crystal; symmetry; method; abs. cross section per particle volume (small sphere in water, 400–700 nm) [μm²/μm³]
Sc3Zn4Nb4; Immm, orthorhombic; ML-r2SCAN; 14.0
Mg4In3Sn3P2Pt4; I4mm; ML-r2SCAN; 14.9
Pa4PtSe2S; P2/m, monoclinic; ML-r2SCAN+rVV10; 22.2
Sr4Co4Ni4Pd3Pt7; I4/mmm, tetragonal; ML-r2SCAN; 16.6
CrS2; C2/m, monoclinic; ML-r2SCAN+rVV10; 11.3
Sc3PdZn3Si2; I-4; ML-r2SCAN; 15.5
CaMn2NiRu; P-4m2, tetragonal; ML-r2SCAN; 14.7
Sc2Ni4ZnP3; R3; ML-r2SCAN; 15.8
Sr12Ga5As2Au5; Immm, orthorhombic; ML-r2SCAN; 21.6
ZrMoCAs; P-3m1; ML-r2SCAN; 13.0
Sr2Ag4BiGa3; P-4m2; ML-r2SCAN; 28.6
Ba4CoCuAgRh; C2; ML-r2SCAN; 24.1